# A fitted model's guesses for known or invented materials (not simulated directly)

- Rh with V in solid solution (900 K): ML-r²SCAN free energy change per solute atom on segregation from the bulk to grain boundaries -0.12 eV
- Pt with Mg in solid solution (450 K): ML-r²SCAN free energy change per solute atom on segregation from the bulk to grain boundaries 0.00 eV
- Ni with Re in solid solution (800 K): ML-r²SCAN free energy change per solute atom on segregation from the bulk to grain boundaries -0.16 eV
- Ni with K in solid solution (550 K): ML-r²SCAN free energy change per solute atom on segregation from the bulk to grain boundaries -2.01 eV
- Cd in Ni at 550 K: ML-r²SCAN free energy change per solute atom on segregation from the bulk to grain boundaries -0.73 eV
- Ru with H in solid solution (600 K): ML-r²SCAN free energy change per solute atom on segregation from the bulk to grain boundaries -0.50 eV
- Ti with Cd in solid solution (500 K): ML-r²SCAN free energy change per solute atom on segregation from the bulk to grain boundaries -0.26 eV
- Mo with La in solid solution (800 K): ML-r²SCAN free energy change per solute atom on segregation from the bulk to grain boundaries -2.14 eV